Machine-learning estimates for possibly hypothetical materials:

Formula  Symmetry  System  Theory  Surface energy [J/m2]
AuAl2Si2  P4/mbm, tetragonal  (211) face  ML-DFT (PBEsol)  0.78